At the ML-HSE06 + SOC level, the Si1−xGex (x = 0.90625)/Si1−xGex (x = 0.125) heterojunction, (001) orientation, at the in-plane lattice constant of GaAs0.875Sb0.125 (remark: this method failed a lab check) shows a conduction-band offset (Si0.875Ge0.125 minus Si0.09375Ge0.90625) of -0.62 eV.